According to an ML model of a dielectric-dependent hybrid + spin-orbit coupling, the junction between Na0.5Ag0.5TaO3 and SrZr0.5Sn0.5O3 on SrTiO3(001) (remark: this method failed a lab check) has a hole barrier from the first layer into the second layer of 1.16 eV.

At the ML-r²SCAN level, Sc3Hf on amorphous HfSiO4 with 7 O/nm² between them (remark: a learned potential made the glass; this method failed a lab check) shows an effective metal work function of 3.65 eV.

At the ML-r²SCAN level, Zn3Si2 (space group R-3m, #166) shows a formation energy per atom of 0.19 eV/atom.

At the ML-HSE06 + spin-orbit coupling level, the junction between GaAs and AlAs0.875Sb0.125 on AlP(001) (remark: this method failed a lab check) shows a hole barrier from the first layer into the second layer of 0.30 eV.